# Approximate values from a learned model for materials that may not exist (not simulated directly)

## GeWO5 (space group Pmc2_1, orthorhombic)
ML-r2SCAN meta-GGA results
remark: without LO-TO splitting
highest-frequency Γ mode without LO–TO splitting: 1020 cm^-1

## Rb3La2ReSN5 (space group C2/c, monoclinic)
ML-r2SCAN meta-GGA results
remark: without LO-TO splitting
highest-frequency Γ mode without LO–TO splitting: 958 cm^-1

## BiZrTe (space group C2/c, monoclinic)
ML-r2SCAN+rVV10 results
remark: without LO-TO splitting
highest-frequency Γ mode without LO–TO splitting: 197 cm^-1

## RaLaCuFeO5 (space group P2_1, monoclinic)
ML-r2SCAN meta-GGA results
remark: without LO-TO splitting
highest-frequency Γ mode without LO–TO splitting: 649 cm^-1